Machine-learning estimates, not calculations

## HfO2 in Pca21, Fe on Hf's site next to Sr on Hf's site
estimated HSE06 results
binding energy (neutral pair from neutral constituents, > 0 is attractive): 0.83 eV

## monoclinic HZO in Pc, No. 7, beryllium atom occupying a zirconium lattice site next to a tungsten atom occupying a hafnium lattice site (Be_Zr–W_Hf), an ordered alloy
ML-HSE06 results
binding energy (Be_Zr⁻² + W_Hf⁰ -> (Be_Zr-W_Hf)⁻², > 0 is attractive): 0.21 eV

## wurtzite aluminum nitride in P63mc, No. 186, silicon atom occupying an aluminum lattice site next to an interstitial chromium atom (Si_Al–Cr_i)
ML-estimated HSE06 results
binding energy (Si_Al⁺¹ + Cr_i⁺¹ -> (Si_Al-Cr_i)⁺², > 0 is attractive): -0.48 eV

## cubic magnesium oxide in Fm-3m, No. 225, strontium atom occupying a magnesium lattice site next to a missing magnesium atom (Sr_Mg–v_Mg)
ML-estimated HSE06 results
binding energy (Sr_Mg⁺¹ + v_Mg⁺¹ -> (Sr_Mg-v_Mg)⁺², > 0 is attractive): 1.23 eV

## hexagonal gallium nitride, lanthanum atom occupying a gallium lattice site next to an interstitial chlorine atom (La_Ga–Cl_i)
ML-HSE06 results
binding energy (La_Ga⁰ + Cl_i⁺¹ -> (La_Ga-Cl_i)⁺¹, > 0 is attractive): 0.43 eV

## cubic boron nitride, aluminum atom occupying a boron lattice site next to a tungsten atom occupying a boron lattice site (Al_B–W_B)
ML-estimated HSE06 results
binding energy (neutral pair from neutral constituents, > 0 is attractive): 0.32 eV

## monoclinic ZrO2 in P21/c, Ag on Zr's site next to interstitial Mn
ML-predicted HSE06 results
binding energy (Ag_Zr⁻¹ + Mn_i⁺³ -> (Ag_Zr-Mn_i)⁺², > 0 is attractive): 2.36 eV

## alpha-alumina, missing aluminum atom next to an interstitial chromium atom (v_Al–Cr_i)
estimated HSE06 results
binding energy (neutral pair from neutral constituents, > 0 is attractive): 10.16 eV

## quartz (silica) in P3221, No. 154, silver atom occupying a silicon lattice site next to a sulfur atom occupying an oxygen lattice site (Ag_Si–S_O)
ML-predicted HSE06 results
binding energy (Ag_Si⁺¹ + S_O⁺¹ -> (Ag_Si-S_O)⁺², > 0 is attractive): 6.32 eV

## bixbyite indium oxide in Ia-3, No. 206, calcium atom occupying an indium lattice site next to a chlorine atom occupying an oxygen lattice site (Ca_In–Cl_O)
estimated HSE06 results
binding energy (Fermi energy at the conduction band edge, > 0 is attractive): 0.6 eV